Please note that all values here are machine-learned estimates of the indicated method's results, not actual calculations or measurements. Some random noise has been added.

In estimated r2SCAN+rVV10, the relaxed work of separation associated with Ru(0001) on PbO(001) (litharge structure) with Ti at 4.2 atoms per nm² trapped beneath the film (remark: this method failed a lab check: a work of adhesion's change between two substrates) is about 1.8 J/m2.
For a system consisting of an interface holding Cl at a dose of 7.6e14 cm^-2 between Al3Sc(111) and VSi-ended V3Si(001) (A15 structure) (remark: not checked against measurements), the estimated r2SCAN relaxed work of separation (cost per unit area of detaching the film, with the impurity on the more favourable face) is 0.4 J/m².
Within estimated r2SCAN, the interfacial work of separation (both surfaces relaxed, impurity retained by the one that binds it more strongly) for La(111) on B-ended Ta2B(001) (CuAl2 structure) with N at an areal density of 5.2 nm^-2 trapped beneath the film (remark: not checked against measurements) comes to 2.1 J/m2.
The predicted relaxed adhesion energy (work per area to split the interface, minimized over which surface keeps the impurity) for Sr(111) on C-ended tungsten carbide-type WC(0001) with 3.4 atoms/nm² of N trapped beneath the film (remark: not checked against measurements), using estimated r2SCAN, is 3.8 J/m².
In estimated r2SCAN+rVV10, the impurity-modified work of separation associated with the Ta(110)/TiN(001) (rock salt structure) stack with F at a coverage of 0.83 ML between the layers (remark: this method has passed no lab check, and failed one on pairs that react) is 0.98 J/m2.
